amorphous Si69Zr31 oxide by ML-r2SCAN+rVV10 (remark: a learned potential made the glass) => density ρ 3.07 g/cm3
amorphous Mg0.42Nb0.41Si0.17O1.785 by ML-r2SCAN+rVV10 (remark: a learned potential made the glass) => density ρ 3.91 g/cm3
amorphous As8S53Sb32Se7 by ML-r2SCAN+rVV10 (remark: a learned potential made the glass) => density ρ 4.05 g/cm3
amorphous As36Ge16Se41Y7 by ML-r2SCAN+rVV10 (remark: a learned potential made the glass) => density ρ 4.63 g/cm3
amorphous Nb0.3Zr0.3Hf0.2Ta0.2O2.25 by ML-r2SCAN+rVV10 (remark: a learned potential made the glass) => density ρ 6.35 g/cm3
amorphous Co23Hf63Zr14 by ML-r2SCAN (remark: a learned potential made the glass) => density ρ 12.20 g/cm3
amorphous GeOxNy (N/(N+O) = 0.32) by ML-r2SCAN+rVV10 (remark: a learned potential made the glass) => density ρ 4.31 g/cm3
amorphous Al0.56B0.29Ba0.1Si0.05O1.475 by ML-r2SCAN+rVV10 (remark: a learned potential made the glass) => density ρ 3.05 g/cm3
amorphous Co78Nb16Zr6 by ML-r2SCAN (remark: a learned potential made the glass) => density ρ 8.75 g/cm3
amorphous Ba10S5Sb6Te79 by ML-r2SCAN+rVV10 (remark: a learned potential made the glass) => density ρ 5.62 g/cm3
amorphous Ta0.59Si0.23Ti0.11Ga0.07O2.26 by ML-r2SCAN+rVV10 (remark: a learned potential made the glass) => density ρ 5.82 g/cm3
amorphous Ge57Se25Sn18 by ML-r2SCAN+rVV10 (remark: a learned potential made the glass) => density ρ 5.38 g/cm3
amorphous Ta0.63Na0.17Sr0.13Y0.07O1.895 by ML-r2SCAN+rVV10 (remark: a learned potential made the glass) => density ρ 6.76 g/cm3
amorphous Fe0.6Hf0.3C0.1 by ML-r2SCAN (remark: a learned potential made the glass) => density ρ 10.54 g/cm3
amorphous Sb44Si31Te25 by ML-r2SCAN+rVV10 (remark: a learned potential made the glass) => density ρ 5.06 g/cm3
amorphous Ge5S44Sb36Se15 by ML-r2SCAN+rVV10 (remark: a learned potential made the glass) => density ρ 4.26 g/cm3
amorphous Ga8Sb34Se58 by ML-r2SCAN+rVV10 (remark: a learned potential made the glass) => density ρ 5.14 g/cm3
amorphous La37Ta36Si15Sc12 oxide by ML-r2SCAN+rVV10 (remark: a learned potential made the glass) => density ρ 6.32 g/cm3
amorphous Ge19Sb28Si53 by ML-r2SCAN+rVV10 (remark: a learned potential made the glass) => density ρ 4.51 g/cm3
amorphous Si46Pb27B27 oxynitride with 20% N by ML-r2SCAN+rVV10 (remark: a learned potential made the glass) => density ρ 4.30 g/cm3
amorphous Si0.89Al0.11OxNy (N/(N+O) = 0.76) by ML-r2SCAN+rVV10 (remark: a learned potential made the glass) => density ρ 2.95 g/cm3
amorphous In0.68Zn0.22Ga0.1O1.39 by ML-r2SCAN+rVV10 (remark: a learned potential made the glass) => density ρ 6.53 g/cm3
amorphous Ga0.78Hf0.22O1.61 by ML-r2SCAN+rVV10 (remark: a learned potential made the glass) => density ρ 6.28 g/cm3
amorphous Mg10Pd25Si10Zr55 by ML-r2SCAN (remark: a learned potential made the glass) => density ρ 6.93 g/cm3